These calculated values have been blurred a little, so none is exact

When an extra, interstitial copper atom beside magnesium substituting for hafnium in monoclinic HfO2 is calculated with approximate HSE06, the stabilization energy of the pair in Mg_Hf(0) + Cu_i(+2) → Mg_Hf–Cu_i(+2) is 0.4 eV.